ML-r²SCAN gives La4Hf3ScGe6Pt8Rh2 (Cm) a reflectivity for light of wavelength 650 nm of 47 %.

ML-r²SCAN gives HfCuNi intermetallic (Cmcm) a reflectivity for light of wavelength 650 nm of 54 %.